# ML estimates for real and hypothetical materials (not calculations)

We ran ML-r²SCAN+rVV10 on non-crystalline Ge39Se30Te31 (remark: a learned potential made the glass) and found that its volumetric mass density is 4.94 g/cm3. When non-crystalline Al0.76Zn0.16Ca0.08O1.38 is calculated with ML-r²SCAN+rVV10 (remark: a learned potential made the glass), the volumetric mass density is 3.39 g/cm3. When amorphous Bi65Ti35 oxynitride with 27% N is calculated with ML-r²SCAN+rVV10 (remark: a learned potential made the glass), the volumetric mass density is 7.19 g/cm3. We ran ML-r²SCAN on a-Co20Fe62Ga18 (remark: a learned potential made the glass) and found that its volumetric mass density is 7.93 g/cm3.